A machine-learned model estimated all of the following values to approximate the stated functional; they are not calculations or measurements. Some random noise has been added.

In surrogate HSE06, the pair stabilization energy (energy saved by combining two neutral defects into a neutral complex) associated with a defect pair in ZrO2 (P21/c) with Ta substituting for Zr next to one Fe atom in place of a host Zr atom is 4.1 eV.
Q: What is the surrogate r2SCAN+rVV10 relaxed film-substrate work of separation for CuPd(110) on VN(001) (rock salt structure) with 13.3 atoms of B per square nanometre trapped beneath the film (remark: this method has passed no lab check, and failed one on pairs that react)? A: 2.1 J/m2.
Turning to the Re(0001)/ZnO(10-10) (wurtzite structure) interface after the addition of a sheet density of 1.4e15 O atoms per cm² (remark: not checked against measurements), the surrogate r2SCAN film-substrate work of separation (including relaxation, with the impurity remaining on the surface where it is more stable) amounts to 0.12 J/m2.
Surrogate r2SCAN | a film of W(110) on TaN-ended TaN(10-11) (tungsten carbide structure) with 2.2e14 Cl atoms per square centimetre at the interface (remark: not checked against measurements) | relaxed separation energy per unit area | 1.6 J/m2
Within the surrogate r2SCAN approximation, the interfacial segregation energy (energy at the preferred interface site, taking the semiconductor interior as zero) for an interface between La and Si(001) containing the Na interstitial (remark: an idealized interface) takes the value -0.5 eV.
[surrogate r2SCAN+rVV10] The work of separation for a layer of Cr(110) on a substrate of anti-CdI2-type Ta2C(0001) with B at 9.8 atoms per nm² sandwiched between them (remark: this method has passed no lab check, and failed one on pairs that react) is 5.4 J/m2.
The surrogate r2SCAN prediction for the relaxed adhesion energy (work per area to split the interface, minimized over which surface keeps the impurity) of Bi(0001) deposited over S at a dose of 1.1e15 cm^-2 on NiSi(111) (MnP structure) (remark: not checked against measurements) is 0.12 J/m².
Question: For a single Ru interstitial at the interface that Si(110) forms with V (remark: an idealized interface), what is the interface segregation energy (referenced to the dopant inside the semiconductor, negative if the best interface site attracts it) in surrogate r2SCAN? Answer: -2.80 eV.
